According to ML-DFT (r2SCAN), monoclinic Ca2 N4 Sm1 Ta1 (P2/m) has an effective hole mass of 0.53 m0.
According to ML-DFT (r2SCAN), Rb$_2$WF$_8$ (rubidium tungsten fluoride) (Imm2) has an effective hole mass of 22.3 m0.
According to ML-DFT (r2SCAN), trigonal europium tantalate (EuTaO4) (P-3) has an effective hole mass of 5.9 m0.
At the ML-r²SCAN+U+rVV10 level, CsTlMnF$_4$ (cesium thallium manganese fluoride) (P2$_1$/m) shows an effective hole mass of 11.9 m0.
At the ML-r²SCAN+rVV10 level, C$_{20}$H$_{22}$TiN$_4$O$_8$ (P$\bar{1}$) shows an effective hole mass of 10.7 m0.
At the ML-DFT (r2SCAN) level, Bi$_4$As$_4$O$_{11}$S (P1) shows an effective hole mass of 3.00 m0.
According to ML-DFT (r2SCAN), B$_4$NbO$_8$Br (Pbcn) has an effective hole mass of 5.2 m0.
According to ML-r²SCAN+rVV10, Cs$_2$Ag$_2$PdBr$_6$ (cesium silver palladium bromide) (C2/m) has an effective hole mass of 1.90 m0.